These calculated values have been blurred a little, so none is exact

{"compound": "indium(III) phosphide", "system": "nitrogen substitutional on phosphorus paired with an oxygen substitutional on phosphorus (N_P–O_P)", "method": "approximate HSE06 hybrid DFT", "transition level below conduction band (+1/0) [eV]": -0.23}
{"compound": "o-hafnium dioxide", "space_group": "No. 29", "system": "scandium substitutional on hafnium paired with a tantalum substitutional on hafnium (Sc_Hf–Ta_Hf)", "method": "approximate HSE06 hybrid DFT", "remark": "some electrons of Sc_Hf–Ta_Hf(-4) may be the host's own; some electrons of Sc_Hf–Ta_Hf(-5) may be the host's own; Sc_Hf–Ta_Hf(-5) may not be converged", "transition level below conduction band (-4/-5) [eV]": 0.2}
{"compound": "corundum (aluminium oxide)", "system": "chlorine substitutional on oxygen (Cl_O)", "method": "approximate HSE06 hybrid DFT", "remark": "the host may rearrange around Cl_O(-1)", "transition level below conduction band (+1/-1) [eV]": 0.19}
{"compound": "MgO", "space_group": "Fm-3m", "system": "Mg vacancy", "method": "approximate HSE06 hybrid DFT", "transition level below conduction band (-1/-2) [eV]": 6.17}
{"compound": "gallium(III) arsenide", "system": "zinc substitutional on gallium paired with the gallium vacancy (Zn_Ga–V_Ga)", "method": "approximate HSE06 hybrid DFT", "remark": "Zn_Ga–v_Ga can rearrange into a lower defect", "transition level below conduction band (-3/-4) [eV]": 0.06}
{"compound": "β-Ga2O3", "space_group": "C2/m", "system": "vacancy of O next to interstitial H", "method": "approximate HSE06 hybrid DFT", "remark": "the atom fills the vacancy; at or just beyond a band edge in HSE06", "transition level below conduction band (+1/-1) [eV]": -0.14}
{"compound": "diamond cubic Si", "space_group": "Fd-3m", "system": "Zn on Si's site next to interstitial C", "method": "approximate HSE06 hybrid DFT", "remark": "Zn_Si–C_i(0) can rearrange into a lower defect; Zn_Si–C_i(0) has rearranged away from the named sites; the host may rearrange around Zn_Si–C_i(0); Zn_Si–C_i can rearrange into a lower defect", "transition level below conduction band (0/-1) [eV]": 0}
{"compound": "cubic yttrium(III) oxide", "space_group": "No. 206", "system": "silicon substitutional on yttrium paired with the oxygen vacancy (Si_Y–V_O)", "method": "approximate HSE06 hybrid DFT", "transition level below conduction band (-1/-3) [eV]": 0.32}